Task: estimate the ML-r²SCAN result for Ag7Cu3In3La24 in C2/c, #15.
Answer: ρλ 38.1 ×10⁻¹⁶ Ω m²

Q: What does ML-r²SCAN give for Hg4TeS3 in R3m?
A: The vibrational free energy F_vib at T = 1000 K is -546 meV atom⁻¹.